Formula & Symmetry & System & Theory & Remark & Result \\
\hline
Sc5Si3 on InAlAs2(001) & - & - & ML-r2SCAN with HSE06 band edges & this method failed a lab check & electron barrier height 0.34 eV \\
(123) RbAlSiTe$_{4}$ surface & I222 & - & ML-r2SCAN meta-GGA & - & E$_{surf}$ 0.14 J m⁻² \\
Ir(111) on top of ZrN(110) (rock salt structure) & - & - & ML-r2SCAN+rVV10 & this method failed a lab check & ideal work of separation 4.14 J m⁻² \\
TcZr on amorphous HfSiO4 & - & - & ML-r2SCAN meta-GGA & a learned potential made the glass & rigid work of separation 2.35 J m⁻² \\
Sc$_{4}$InSe$_{6}$ & Cmcm & - & ML-r2SCAN+rVV10 & - & compression modulus 60 GPa \\
melt-quenched amorphous Si$_{28.4}$Al$_{8}$O$_{53.5}$N$_{10.2}$ & - & - & ML-r2SCAN+rVV10 & a learned potential made the glass & tensile modulus 101 GPa \\
ilmenite-type CaSnO$_{3}$(0001)/hexagonal CdSe(0001)A stack & - & - & ML-r2SCAN+rVV10 with HSE06 band edges & - & valence band lineup (CaSnO$_{3}$ measured from CdSe) -2.01 eV \\
(11-21) Mn$_{3}$Sn$_{2}$Ge surface & P6/mmm & - & ML-RPBE & - & E$_{surf}$ 0.82 J m⁻² \\
WMo2Se2S4 & P3m1 & F on Mo's site & ML-r2SCAN+rVV10 with HSE06 band edges & further charges may be stable & trap level E$_{t}$ − E$_{v}$ (+1/0) 0.17 eV \\
Th$_{2}$Ni$_{2}$Bi & P4/mbm & - & ML-r2SCAN meta-GGA & - & enthalpy of formation -0.53 eV atom⁻¹ \\
TlLiSb$_{2}$O$_{5}$ & P-3 & - & ML-r2SCAN meta-GGA & - & enthalpy of formation -1.51 eV atom⁻¹ \\
Hg$_{3}$BeO$_{4}$ & Fddd & temperature: 300 & ML-r2SCAN+rVV10 & - & direction-averaged phonon thermal conductivity of the isotopically pure crystal at room temperature from the Boltzmann transport equation with r2SCAN 2.80 W m⁻¹ K⁻¹ \\
ordered CdTe$_{0.5}$Se$_{0.5}$ & P-4m2 & Si on the Se site & ML-r2SCAN+rVV10 with HSE06 band edges & further charges may be stable & trap level E$_{t}$ − E$_{v}$ (0/-1) 0.86 eV \\
amorphous Zn59W23In18 oxide & - & - & ML-r2SCAN meta-GGA & a learned potential made the glass & total dielectric constant (electronic + ionic) 14.4 \\
amorphous B35Si34Fe31 oxynitride with 44% N & - & - & ML-r2SCAN with HSE06's shift & a learned potential made the glass; this method failed a lab check & predicted Tauc gap 3.91 eV \\
Ca$_{2}$Co$_{2}$Br & P6$_{3}$/mmc & - & ML-r2SCAN meta-GGA & without LO-TO splitting & ω$_{max}$(Γ) 305 cm^-1 \\
Fm-3m NaBr(100) on P-3m1 Ba3MgNb2O9(11-20) & - & - & ML-r2SCAN+rVV10 with HSE06 band edges & - & valence band lineup (NaBr measured from Ba$_{3}$MgNb$_{2}$O$_{9}$) 0.21 eV \\
MgAl$_{4}$Se$_{7}$ & C2 & - & ML-HSEsol & without LO-TO splitting & ω$_{max}$(Γ) 419 cm^-1 \\
SiGe(001) with a Ca$_{3}$Au overlayer & - & - & ML-r2SCAN meta-GGA & - & interface energy E$_{int}$ -0.49 J m⁻² \\
diarsenic triselenide & P2$_{1}$/c & P on the Se site & ML-HSE06 hybrid DFT & further charges may be stable & trap level E$_{t}$ − E$_{v}$ (0/-1) 0.89 eV \\
melt-quenched amorphous Si$_{30.8}$Al$_{4.2}$O$_{59.1}$N$_{5.8}$ & - & - & ML-r2SCAN meta-GGA & a learned potential made the glass & total dielectric constant (electronic + ionic) 4.44 \\
ordered CsK$_{0.5}$Rb$_{1.5}$Sb & Cc & - & ML-r2SCAN+rVV10 & - & G-modulus 5.8 GPa \\
dysprosium oxide telluride & I4/mmm & interstitial H atom & an ML model of the study of a defect (r2SCAN, against HSE06's band edges) & further charges may be stable & defect formation energy for a midgap Fermi level, minimized over the allowed atomic chemical potentials 1.48 eV \\
ReGa$_{26}$P$_{27}$ & R-3m & - & ML-r2SCANh & - & enthalpy of formation -0.39 eV atom⁻¹ \\
Nb$_{2}$TiTe$_{6}$ (2L) & - & - & ML-r2SCAN+rVV10 & this method failed a lab check & W$_{sep}$ 0.374 J m⁻² \\
BaSrSF$_{2}$ & Amm2 & - & ML-r2SCAN meta-GGA & - & G-modulus 24.1 GPa \\
LaSr–a-SiO$_{2}$ interface & - & - & ML-r2SCAN meta-GGA & a learned potential made the glass & rigid work of separation 3.03 J m⁻² \\
(010) Ca$_{2}$AmSbO$_{6}$ surface & Pc & - & ML-r2SCAN meta-GGA & - & E$_{surf}$ 1.20 J m⁻² \\
Fe3Si3Te4Rh2Se12 & P1 & - & ML-r2SCAN+rVV10 & - & direction-averaged phonon thermal conductivity of the isotopically pure crystal at room temperature from the Boltzmann transport equation with r2SCAN 4.3 W m⁻¹ K⁻¹ \\
molybdenum(IV) telluride & P6$_{3}$/mmc & Au on the Mo site & ML-r2SCAN+rVV10 with HSE06 band edges & further charges may be stable & trap level E$_{t}$ − E$_{v}$ (0/-1) 0.66 eV \\
Ta$_{4}$Pt$_{5}$Sn$_{5}$ & I-4 & - & ML-HSE06 hybrid DFT & - & predicted bandgap 1.44 eV \\
(12-30) SrAuZr$_{4}$ surface & P-6 & - & ML-r2SCAN meta-GGA & - & E$_{surf}$ 1.18 J m⁻² \\